Surrogate-model predictions

* Pmn21 WTe2(001) on Pna21 ZnGeN2(010): ML-r2SCAN+rVV10 (remark: this method failed a lab check: work of separation) W_sep 0.36 J m-2
* P-3m1 ZrTe2(0001) on Fm-3m K2Te(111): ML-r2SCAN+rVV10 (remark: this method failed a lab check: work of separation) W_sep 0.24 J m-2
* ZnPtF6(01-12) [R-3] deposited on AgGaTe2(110) [I-42d]: ML-r2SCAN+rVV10 W_sep 0.4 J m-2
* BaSrTi2O6(110) [I4mm] [perovskite (100)] deposited on AlInN2(100) [Pmc21] [wurtzite (11-20)]: ML-r2SCAN+rVV10 W_sep 2.7 J m-2
* Fd-3m LaRu2(100) on P4/nmm HfSiS(001): ML-r2SCAN+rVV10 W_sep 1.77 J m-2
* Ni2Ge(001) [Pnma] deposited on Cu3Ge(100) [Pmmn]: ML-r2SCAN+rVV10 W_sep 3.06 J m-2
* Cmcm LaRh(111) on P4/mmm CoPt(100): ML-r2SCAN+rVV10 W_sep 3.47 J m-2
* P3221 SiO2(10-11) on I4/mmm Li2CN2(101): ML-r2SCAN+rVV10 W_sep 2.04 J m-2
* NiSb(10-11) [P63/mmc] deposited on TiSi2(111) [Fddd]: ML-r2SCAN+rVV10 W_sep 2.6 J m-2
* Pd(111) on ReB2(10−10) (rhenium diboride structure): ML-r2SCAN+rVV10 (remark: this method has passed no lab check, and failed one on pairs that react) W_sep 4.58 J m-2
* LaZn(110) [Pm-3m] deposited on GaN(110) [F-43m]: ML-r2SCAN+rVV10 (remark: this method failed a lab check: work of separation) W_sep 2.21 J m-2
* Cmcm ZrSi(001) on Cmcm HfSi2(021): ML-r2SCAN+rVV10 W_sep 2.62 J m-2